At the ML-r2SCAN level, amorphous C57H43 at 2.168 g/cm³ (remark: a learned potential made the glass) shows an ε_s of 7.2.
According to ML-r2SCAN, the (10-14) surface of Na2Zn12Al5 (space group R-3m) has a workfunction of 3.8 eV.